orthorhombic K2CaThS4 (Pmmm) by ML-r²SCAN+rVV10 -> estimated direct band gap 2.68 eV
tetragonal SrAl4Sb2O12 (I4/m) by ML-HSE06 hybrid DFT -> estimated direct band gap 5.39 eV
monoclinic Li2Ca2BrO4 (C2/c) by ML-HSE06 hybrid DFT -> estimated direct band gap 3.03 eV
orthorhombic ScBaF5 (P212121) by ML-HSE06 hybrid DFT -> estimated direct band gap 9.00 eV